Estimates, from a fitted model

For each compound: ML-estimated fundamental gap [eV]; ML-estimated total thermal conductivity [W/(m K)]; ML-estimated enthalpy of formation from the elements [eV/atom]; ML-estimated Young's modulus [GPa]
B₃CsO₇Sn 4.69, 3.3, -2.5, 87
MgMoH₂O₄.₉₅Se₀.₀₅ 4.05, 2.2, -1.9, 65
Ag₂CrS₄ 0.94, 1.0, -0.35, 31.1
LaMoO₆Pr 3.42, 2.2, -3.1, 112
As₄Ho₂S₁₆Sr₃ 2.32, 1.0, -1.1, 45.1
Sc₀.₅₇Y₃.₄₃Te₇Sn (#164) 0.59, 0.69, -1.3, 61
EuGa₁.₈₈Al₀.₁₂Se₄ (#70) 2.18, 1.3, -1.3, 52
Ca₁.₃Sr₀.₇ZnWO₆ 3.58, 2.0, -2.7, 161
ClHgPdSe 1.85, 1.2, -0.49, 33.3
Al6V2GePb4O16 2.92, 2.0, -2.5, 102
Sr2MnGe2Se6O 2.41, 0.9, -1.3, 45.6
K₄Se₄Zr 2.78, 0.9, -1.5, 18.6
Rb2Ga2SiSe6 2.70, 0.74, -1.0, 30.1
HfO₁.₈Te₀.₂ 2.98, 4.1, -3.5, 195
LiAl₀.₈₅In₀.₁₅Te₂ 2.53, 3.1, -0.8, 33.6
HNSr₂ 1.88, 2.7, -0.74, 77